Learned estimates of DFT results

Compound; Space group; Functional; Predicted bandgap energy [eV]
YIr2AgB; Cmcm; ML-r²SCAN; 0.00
Sr₂MgAg; P4/mmm, #123; ML-r²SCAN; 0.00
Rb₃Ac₂Y₄Al₃S₁₅; P3m1, #156; ML-r2SCAN+rVV10; 2.07
Cd₃SbBr₂Cl; Pm, #6; ML-r2SCAN+rVV10; 0.88
CoIrZnGa; F4̄3m, #216; ML-r²SCAN; 0.00
BaGe₂IrPt₃; R3̄m, #166; ML-r²SCAN; 0.00
MgPt2; Fd-3m; ML-r²SCAN; 0.00
SrZn(SeO₃)₂; P2₁, #4; ML-r²SCAN; 4.58